Values estimated by a neural network (not calculations)

According to ML-r2SCAN+U shifted to the HSE06 gap, Co<sub>2</sub>Mg<sub>3</sub>Si<sub>4</sub>O<sub>14</sub> (C2/c) has a RI at 589 nm of 1.86. At the ML-r2SCAN shifted to the HSE06 gap level, GaAsO4 (Cmcm) shows a RI at 589 nm of 1.86. At the ML-r2SCAN+U shifted to the HSE06 gap level, CrHg<sub>15</sub>O<sub>32</sub> (P1) shows a RI at 589 nm of 2.43. According to ML-r2SCAN+rVV10 shifted to the HSE06 gap, Ga7Te10 (R32) has a RI at 589 nm of 3.54.